Surrogate-model predictions

Pna21 CdP2(010) on Pnna GeAsSe(001) was studied in ML-predicted r²SCAN+rVV10, where its separation work equals 0.36 J/m2.
the tetragonal PdHg (110)/trigonal BaMg₂P₂ (0001) interface was studied in ML-predicted r²SCAN+rVV10 (remark: this method failed a lab check: work of separation), where its separation work equals 1.24 J/m2.
Within ML-predicted r²SCAN+rVV10, the CrB-type NiB (110)/rhombohedral KDyS₂ (101̄4) interface (remark: this method failed a lab check: work of separation) is found to have a separation work of 1.44 J/m2.
Within ML-predicted r²SCAN+rVV10, the CsCl-type NdHg (110)/hexagonal LaGa₂ (0001) interface is found to have a separation work of 2.09 J/m2.
Within ML-predicted r²SCAN+rVV10, the tetragonal InBi (102)/orthorhombic Pd₃B (010) interface is found to have a separation work of 2.07 J/m2.
Within ML-predicted r²SCAN+rVV10, the WC-type MoP (101̄1)/zircon-type ZrSiO₄ (100) interface (remark: this method failed a lab check: work of separation) is found to have a separation work of 1.06 J/m2.
Within ML-predicted r²SCAN+rVV10, the C40 NbGe₂ (101̄1)/cubic BeS (110) interface (remark: this method failed a lab check: work of separation) is found to have a separation work of 0.81 J/m2.
Fm-3m ZrO2(110) on Ibam SiSe2(110) was studied in ML-predicted r²SCAN+rVV10, where its separation work equals 0.3 J/m2.
the rhombohedral RbHoS₂ (112̄0)/tetragonal Dy₂O₂Te (101) interface was studied in ML-predicted r²SCAN+rVV10, where its separation work equals 0.85 J/m2.
Within ML-predicted r²SCAN+rVV10, Pbam Ru5Si3(010) on Fm-3m Co(111) is found to have a separation work of 3.98 J/m2.
Within ML-predicted r²SCAN+rVV10, the fcc Au (110)/orthorhombic VB (001) interface is found to have a separation work of 3.75 J/m2.
Ta (110) on V-terminated V₃Si (001) (A15 type) was studied in ML-predicted r²SCAN+rVV10 (remark: this method has passed no lab check, and failed one on pairs that react), where its ideal work of separation (W_sep) equals 4.47 J/m2.
Within ML-predicted r²SCAN+rVV10, the hexagonal Tb (0001)/orthorhombic ThS₂ (001) interface (remark: this method failed a lab check: work of separation) is found to have a separation work of 2.38 J/m2.
Within ML-predicted r²SCAN+rVV10, P63/mmc Ru(0001) on P6322 Ni3N(11-21) is found to have a separation work of 4.57 J/m2.
the cubic LaZn (100)/half-Heusler TmNiSb (110) interface was studied in ML-predicted r²SCAN+rVV10 (remark: this method failed a lab check: work of separation), where its separation work equals 2.21 J/m2.
I4/mcm Ta5Si3(101) on Fm-3m YH2(110) was studied in ML-predicted r²SCAN+rVV10, where its separation work equals 2.65 J/m2.